A fitted model's guesses for real and hypothetical materials:

ML-r2SCAN+rVV10 predicts that amorphous Ge44Pb39La17 oxide (remark: a learned potential made the glass) has a per-atom formation energy of -2.0 eV/atom.

ML-HSE06, on the structure from r2SCAN+U gives Al<sub>3</sub>Li<sub>5</sub>As<sub>2</sub>O<sub>10</sub> (No. 1) a high-frequency dielectric constant of 2.9.

ML-HSE06 with spin–orbit coupling gives the GaAsSb (93.75% Sb)–In<sub>0.5</sub>Al<sub>0.0625</sub>Ga<sub>0.4375</sub>Sb heterointerface on InP(001) (remark: this method failed a lab check) a CBM of In<sub>0.5</sub>Al<sub>0.0625</sub>Ga<sub>0.4375</sub>Sb relative to GaAs<sub>0.0625</sub>Sb<sub>0.9375</sub> of -0.2 eV.

ML-r2SCAN+rVV10 gives 1L palladium diselenide/titanium nitride (100) a W<sub>ad</sub> (unrelaxed) of 1.4 J/m².